- As<sub>3</sub>NO<sub>2</sub>Sr<sub>4</sub> in P2/c, monoclinic: ML-r²SCAN static k value 14.2
- Cl<sub>18</sub>F<sub>6</sub>Nb<sub>3</sub>Pd<sub>2</sub>Sb in P2<sub>1</sub>/c, monoclinic: ML-r2SCAN+rVV10 and HSE06 static k value 5.42
- AgCa<sub>2</sub>O<sub>6</sub>Sb in P2<sub>1</sub>/c, monoclinic: ML-r²SCAN static k value 15.1
- ordered MgSe<sub>0.875</sub>S<sub>0.125</sub> in F-43m, cubic: ML-r2SCANh static k value 6.49
- Cs<sub>4</sub>O<sub>12</sub>Zr<sub>5</sub> in R-3m, rhombohedral: ML-r2SCAN and r2SCAN+rVV10 static k value 14.1
- F<sub>7</sub>GaGe in P2<sub>1</sub>, monoclinic: ML-r2SCAN0 static k value 6.27
- BiS<sub>15</sub>Sb<sub>6</sub>Si<sub>2</sub> in Imm2, orthorhombic: ML-HSEsol static k value 33.5
- Ga<sub>4</sub>Li<sub>2</sub>MgTe<sub>8</sub> in Cm, monoclinic: ML-r²SCAN static k value 10.2
- Rb(NH3)2I in C2/c: ML-r2SCAN and r2SCAN+rVV10 static k value 5.34
- H<sub>3</sub>KO<sub>8</sub>Se<sub>2</sub> in P2<sub>1</sub>/c, monoclinic: ML-r²SCAN static k value 5.63
- InO<sub>6</sub>Sr<sub>2</sub>Ta in P2<sub>1</sub>/c, monoclinic: ML-GGA-PBEsol static k value 23.9
- NbO<sub>56</sub>Ti<sub>8</sub>V<sub>15</sub> in R3, rhombohedral: ML-r²SCAN static k value 35.4
- IrLi<sub>4</sub>O<sub>4</sub> in C2/m, monoclinic: ML-r2SCAN and HSE06 static k value 9.2
- CaF<sub>4</sub>Mg in P4/mmm, tetragonal: ML-r2SCAN+rVV10 static k value 7.4
- In<sub>2</sub>S<sub>2</sub>Se<sub>2</sub>Sr in Cccm, orthorhombic: ML-r2SCAN and r2SCAN+rVV10 static k value 10.4
- Mn<sub>2</sub>Na<sub>2</sub>NiO<sub>6</sub> in C2/m, monoclinic: ML-r2SCAN+U, with HSE06's ε∞ static k value 9.9
- Br<sub>2</sub>CuLa<sub>6</sub>O<sub>24</sub>W<sub>3</sub> in Imm2, orthorhombic: ML-r2SCAN and r2SCAN+rVV10 static k value 19.2
- Li2HgGeTe3S in #8: ML-r2SCAN and r2SCAN+rVV10 static k value 12.5
- CsF<sub>8</sub>LaSr<sub>2</sub> in I4/mmm, tetragonal: ML-r2SCAN+rVV10 static k value 7.6
- indium phosphite in P6<sub>3</sub>/m, hexagonal: ML-r2SCAN+U and HSE06 static k value 5.38
- CrO<sub>4</sub>Si in I4<sub>1</sub>/amd, tetragonal: ML-r2SCAN and HSE06 static k value 17.1
- In<sub>2</sub>MgSTe<sub>3</sub> in Cc, monoclinic: ML-r2SCAN and r2SCAN+rVV10 static k value 10.2
- K<sub>6</sub>O<sub>6</sub>Pu in R-3, rhombohedral: ML-r2SCAN+U, with HSE06's ε∞ static k value 8.6
- AlO<sub>6</sub>ScW in P-31c, trigonal: ML-r²SCAN static k value 29.0
- Ca<sub>4</sub>O<sub>9</sub>Ta<sub>2</sub> in P6<sub>3</sub>/m, hexagonal: ML-r2SCAN and HSE06 static k value 13.4
- Cd<sub>5</sub>OS<sub>4</sub> in I-4, tetragonal: ML-r2SCAN+rVV10 static k value 9.7
- O<sub>6</sub>ScVY<sub>2</sub> in R3, rhombohedral: ML-HSEsol static k value 18.7
- Zr12U6Te2S51O in R3: ML-r²SCAN static k value 12.7
- Cs<sub>2</sub>IO<sub>4</sub>P in C2/m, monoclinic: ML-r²SCAN static k value 6.8
- NaO<sub>12</sub>Si<sub>3</sub>Ta<sub>3</sub> in Pmc2<sub>1</sub>, orthorhombic: ML-r²SCAN static k value 13.6
- F<sub>18</sub>Fe<sub>2</sub>MnTi<sub>3</sub> in P4/nmm, tetragonal: ML-r2SCAN+U, with HSE06's ε∞ static k value 8.3
- Ge<sub>4</sub>MgSe<sub>5</sub> in R-3m, rhombohedral: ML-r2SCAN and r2SCAN+rVV10 static k value 179